Machine-learning estimates for possibly hypothetical materials (not first-principles results):

* IrTe2/1L-PdS2 contact: ML-r2SCAN+rVV10 with HSE06 band edges (remark: this method failed a lab check) Schottky barrier to the conduction band 0.9 eV
* Hf4N (P-3m1): ML-r²SCAN ωp 2.9 eV
* amorphous La43Al22P19Ge16 oxide: ML-r2SCAN+rVV10 (remark: a learned potential made the glass) E_form -3.1 eV per atom
* amorphous Mg50Ti22Fe17Zr11 oxide: ML-r2SCAN+rVV10 (remark: a learned potential made the glass) modulus of elasticity in tension 123 GPa
* melt-quenched amorphous Si–Sc–O–N (33.3 at.% Si, 5 at.% Sc, 37 at.% O and 24.7 at.% N): ML-r2SCAN+rVV10 (remark: a learned potential made the glass) E_form -2.2 eV per atom
* ScB2 on Si(001), with segregated Cl: ML-r2SCAN with HSE06 band edges (remark: this method failed a lab check) Schottky barrier to the conduction band 0.4 eV
* melt-quenched amorphous Ga–Zn–O (38.1 at.% Ga, 2.4 at.% Zn and 59.5 at.% O): ML-r2SCAN+rVV10 (remark: a learned potential made the glass) modulus of elasticity in tension 115 GPa
* Ga2O3 (R-3c), point defect C_O, growth conditions most conducive to defect formation: ML-r2SCAN with HSE06 band edges (remark: further charges may be stable) formation energy with the Fermi level at midgap 4.0 eV
* ZnCdSe (Zn content 25%)/In0.0625Al0.9375As0.5625Sb0.4375 interface on a (001) In0.1875Al0.8125Sb substrate: ML-HSE06 + spin-orbit coupling (remark: this method failed a lab check) conduction band offset ΔEc (positive if lower in Zn0.25Cd0.75Se) 0.7 eV
* Al4ZrCN4 (R3m): ML-r²SCAN predicted band gap 1.1 eV
* melt-quenched amorphous Ge–Si–Al–O (27.2 at.% Ge, 4.7 at.% Si, 1.7 at.% Al and 66.4 at.% O): ML-r2SCAN+rVV10 (remark: a learned potential made the glass) mass per unit volume 3.4 g/cm3
* melt-quenched amorphous BaAsSe (atomic ratio Ba:As:Se = 7:35:58): ML-r2SCAN+rVV10 (remark: a learned potential made the glass) E_form -0.2 eV per atom